{"formula": "Al0.0625Ga0.9375N/In0.0625Al0.0625Ga0.875N interface grown on AlN(0001)", "xc": "ML-HSE06 with spin–orbit coupling", "remark": "this method failed a lab check", "Ec(In0.0625Al0.0625Ga0.875N) - Ec(Al0.0625Ga0.9375N) [eV]": -0.21}
{"formula": "Si0.625Ge0.375/Si0.78125Ge0.21875 interface grown on Ge(001)", "xc": "ML-HSE06 with spin–orbit coupling", "remark": "this method failed a lab check", "Ec(Si0.78125Ge0.21875) - Ec(Si0.625Ge0.375) [eV]": -0.15}
{"formula": "In0.75Al0.25As0.3125P0.125Sb0.5625/In0.3125Al0.6875Sb interface grown on Al0.875Ga0.125Sb(110)", "xc": "ML-HSE06 with spin–orbit coupling", "remark": "this method failed a lab check", "Ec(In0.3125Al0.6875Sb) - Ec(In0.75Al0.25As0.3125P0.125Sb0.5625) [eV]": 0.77}
{"formula": "InP/MgSe interface grown on InAs(001)", "xc": "ML-HSE06 with spin–orbit coupling", "remark": "this method failed a lab check", "Ec(MgSe) - Ec(InP) [eV]": 0.91}